Machine-learning estimates, not calculations

monoclinic HfO2 (P21/c), nearest-neighbor pair of tungsten replacing a hafnium atom and a Nb_Hf substitution | ML-predicted HSE06 (remark: shallow levels aren't counted) | thermodynamic charge transition level (+3/+2) from the valence band 2.67 eV